None of the values below was calculated or measured; each is a machine-learned estimate of what the named method would yield. Some random noise has been added.

This section concerns the Zn_i defect at the W5Si3/Si(111) interface (remark: an idealized interface), whose best-site segregation energy in estimated r²SCAN is -1.9 eV.
The estimated r²SCAN value of the segregation energy (energy change on moving the dopant from inside the semiconductor to its most stable interface site) for the Sn-on-Si substitution at the interface between NiAs2 (relaxed from COD 9012572) and Si(001) (remark: an idealized interface) is -0.1 eV.
[estimated r²SCAN] The segregation energy (energy change on moving the dopant from inside the semiconductor to its most stable interface site) for an extra Cr atom between lattice sites at the plane of contact between Ti0.6Zn0.4O1.6 and SiGe(001) (remark: an idealized interface; a learned potential made the glass) is -1.1 eV.
Density functional theory with estimated r²SCAN puts the segregation energy (energy change on moving the dopant from inside the semiconductor to its most stable interface site) for an interface between Au and Si(001) containing Al at an interstitial site (remark: an idealized interface) at -3.06 eV.
The segregation energy (best interface site versus semiconductor bulk, negative values favour pile-up) that estimated r²SCAN assigns to substitutional Sb on the Si site in the interfacial region of Ti3Cu4/Si(110) (remark: an idealized interface) is -1.26 eV.
According to estimated r²SCAN, the energy of segregation (dopant at the optimal interface site minus dopant in the semiconductor) for substitutional Bi on the Ge site at the buried interface of NbPtSi-covered Ge(001) (remark: an idealized interface) equals -1.9 eV.
For interstitial Ti at the interface of HfO1.22N0.52 on SiGe(001) (remark: an idealized interface; a learned potential made the glass), we find the estimated r²SCAN best-site segregation energy (interface minus semiconductor interior) to be -2.84 eV.
Within estimated r²SCAN, the interface segregation energy (lowest-energy interface site minus semiconductor bulk site) for a single Cu interstitial located at the Si(001)/NbC (rock salt) boundary (remark: an idealized interface) comes to about -1.6 eV.
The estimated r²SCAN value of the solute segregation energy (energy with the dopant at its preferred interface site less that with it in the semiconductor) for Ag at an interstitial site at the interface of Li on Ge(001) (remark: an idealized interface) is -1.0 eV.
In estimated r²SCAN, the segregation energy (final minus initial energy as the dopant leaves the semiconductor interior for the best interface site) associated with the Mo3Ge/Si(001) interface with interstitial Ru (remark: an idealized interface) is -2.9 eV.
Q: What is the estimated r²SCAN segregation energy per dopant atom for the Y0.6B0.4O1.5/Si(001) heterointerface hosting substitutional N (remark: an idealized interface; a learned potential made the glass)? A: -1.2 eV.
Method: estimated r²SCAN; property: bulk-to-interface segregation energy; structure: substitutional N on the Ge site at the Ge(001) face beneath a layer of Yb3Ge5 (remark: an idealized interface); value: -2.4 eV.
Evaluating the best-site segregation energy for CuGa2 on Ge(111) with B substituting for Ge at the interface (remark: an idealized interface) with estimated r²SCAN gives about -0.4 eV.
Using estimated r²SCAN, we find that the segregation energy (minimum dopant energy over interface sites minus its energy within the semiconductor) for an interface between Rh3Se8 and Si(001) containing substitutional S (remark: an idealized interface) is -3.1 eV.
Next is substitutional C where Ti (hcp) meets Ge(110) (remark: an idealized interface), where estimated r²SCAN puts the segregation energy (minimum dopant energy over interface sites minus its energy within the semiconductor) at -1.59 eV.
